Estimates, from a fitted model

Table. ML-estimated highest phonon frequency ω_max [THz].
SmLuO3 18.8
Ca₄Ba₃H₁₄ 34.6
TmNbIn₄O₁₀ 24.0
InSiTe 12.2
Na₂SnCl₆O₁₈ 33.2
F 33.2
Li₂Ni₄As₄O₁₅ 28.1
LiCdCO₃F 46.9
SrReBr₉ 8.81
KAl 9.74
AsH₃O₄ 83.3
Tl₂ZnSnS₄ 10.8
LiEu9Si4NO4 13.9
Na₃CdSO₈ 35.0
CsCuF3 [I4/mcm] 15.7
TlPdF₄ 16.4
Ga(BO₂)₃ 43.7
NaP₂O₅ 38.6
Sr₃Ta₈Ge₄O₃₁ 29.2
Na₂Sn₂B₁₂O₂₁ 43.8
Rb₂MnGeS₄ 12.8
Cs2LiMn(CCl)6 38.9
K₂Li₆Se₄Te₃W 12.6
AgC₁₂ [P6/mmm] 50.8